Estimated by a model fitted to DFT

monoclinic ZrO2 in P21/c, complex of F at an O site and a Mn_i interstitial; ML-HSE06; binding energy of the +5 complex -0.68 eV